Estimates for ideal, clean interfaces

Calculations on Fd-3m Bi2Ir2O7(110) on Pm-3m BaZrO3(110) with ML-r²SCAN+rVV10 (remark: this method failed a lab check: work of separation) yield a separation work of 1.83 J/m2.

With ML-r²SCAN+rVV10, we obtain for Hf3AlN(001) [Cmcm] on top of P(010) [Cmce] (remark: this method failed a lab check: work of separation) a separation work of 2 J/m2.